Predictions of a model fitted to DFT for real and hypothetical materials (not simulated directly):

Q: What does ML-HSE06 hybrid DFT give for CoNi₂WO₆ (P1)?
A: The high-frequency dielectric constant ε∞ is 5.06.

Q: What does ML-r2SCAN meta-GGA give for vanadium(III) oxide hydroxide (Pmn2₁)?
A: The ion-clamped dielectric constant (r²SCAN) is 6.10.

Task: estimate the ML-r²SCAN+rVV10 and PBEsol+U result for CaSbTe2Br (Pnma).
Answer: high-frequency dielectric constant ε∞ 11.0

Task: estimate the ML-r2SCAN meta-GGA result for Sc₃InSe₆ (P4₂/m).
Answer: ion-clamped dielectric constant (r²SCAN) 9.1

Q: What does ML-r²SCAN and r²SCAN+rVV10 give for Y2MoO7 (Immm)?
A: The high-frequency dielectric constant ε∞ is 3.99.

Q: What does ML-r2SCAN meta-GGA give for elemental nitrogen (R3̄c)?
A: The high-frequency dielectric constant ε∞ is 2.14.

Task: estimate the ML-r²SCANh result for half-Heusler ScRhTe.
Answer: high-frequency dielectric constant ε∞ 13.6

Task: estimate the ML-r2SCAN meta-GGA result for LiAg₂AsSeS₃ (Pmn2₁).
Answer: ion-clamped dielectric constant (r²SCAN) 6.49

Task: estimate the ML-r2SCAN meta-GGA result for SrBi₄O₈ (P1̄).
Answer: ion-clamped dielectric constant (r²SCAN) 5.51

Task: estimate the ML-r2SCAN meta-GGA result for BaAlO(BO3) (P2/m).
Answer: high-frequency dielectric constant ε∞ 2.68

Task: estimate the ML-r2SCAN meta-GGA result for Cs₂BaGeO₄ (P2₁/m).
Answer: ion-clamped dielectric constant (r²SCAN) 3.14

Q: What does ML-HSE06 hybrid DFT give for Mg₂OTe (P4/nmm)?
A: The high-frequency dielectric constant ε∞ is 5.89.

Q: What does ML-HSE06 hybrid DFT give for MgBe₃Zn₄Te₈ (P2₁/c)?
A: The high-frequency dielectric constant ε∞ is 6.81.

Task: estimate the ML-r2SCAN meta-GGA result for K₂LaAcO₄ (P2/m).
Answer: high-frequency dielectric constant ε∞ 3.47

Q: What does ML-r2SCAN meta-GGA give for ordered CdSi₀.₄Ge₀.₆Sb₀.₅As₁.₅ (Cc)?
A: The ion-clamped dielectric constant (r²SCAN) is 14.5.

Q: What does ML-r2SCAN meta-GGA give for Bi3BO3N2 (Pnma)?
A: The high-frequency dielectric constant ε∞ is 7.00.

Q: What does ML-HSE06 hybrid DFT give for BaLaCuSe₃ (I4/mmm)?
A: The high-frequency dielectric constant ε∞ is 6.42.

Q: What does ML-r²SCAN and r²SCAN+rVV10 give for CsSn₂Br₅ (I4/mcm)?
A: The high-frequency dielectric constant ε∞ is 4.61.

Q: What does ML-HSE06 hybrid DFT give for Na₃Fe(BO₃)₂ (P2₁/c)?
A: The high-frequency dielectric constant ε∞ is 2.77.

Q: What does ML-HSE06 hybrid DFT give for Fe₃VSe₄ (P4̄)?
A: The high-frequency dielectric constant ε∞ is 8.0.

Task: estimate the ML-r²SCAN and r²SCAN+rVV10 result for Zn₅Te₄O (Imm2).
Answer: high-frequency dielectric constant ε∞ 7.75

Task: estimate the ML-r2SCAN meta-GGA result for ZnGe₂O₅ (Cmcm).
Answer: ion-clamped dielectric constant (r²SCAN) 3.69

Q: What does ML-HSE06 hybrid DFT give for BaCa₂Sn₃Te₃O₁₈ (P312)?
A: The high-frequency dielectric constant ε∞ is 3.12.

Q: What does ML-r2SCAN meta-GGA give for BaAuGaSe3 (C2221)?
A: The ion-clamped dielectric constant (r²SCAN) is 6.79.

Task: estimate the ML-r2SCAN meta-GGA result for Y4ZnTe7 (Cm).
Answer: high-frequency dielectric constant ε∞ 9.1

Q: What does ML-r2SCAN meta-GGA give for LiCaLaTe₂S₃ (R3̄m)?
A: The high-frequency dielectric constant ε∞ is 7.24.

Task: estimate the ML-HSE06 hybrid DFT result for Ra₃Ni₂PtS₆ (P1).
Answer: high-frequency dielectric constant ε∞ 6.26

Task: estimate the ML-r2SCAN meta-GGA result for Na₂Y₂CdSe₆ (P1̄).
Answer: ion-clamped dielectric constant (r²SCAN) 6.30

Q: What does ML-HSE06 hybrid DFT give for BaSr₂V₂O₈ (P2₁/c)?
A: The high-frequency dielectric constant ε∞ is 3.31.

Q: What does ML-HSE06, on the structure from r²SCAN+U give for SrCuMgF₆ (C2/c)?
A: The high-frequency dielectric constant ε∞ is 2.04.

Task: estimate the ML-r²SCAN and r²SCAN+rVV10 result for AgScSe₂ (I4₁/amd).
Answer: high-frequency dielectric constant ε∞ 11.0

Task: estimate the ML-HSE06 hybrid DFT result for Sr₉Sb₆Te₈S₁₆ (Pna2₁).
Answer: high-frequency dielectric constant ε∞ 7.29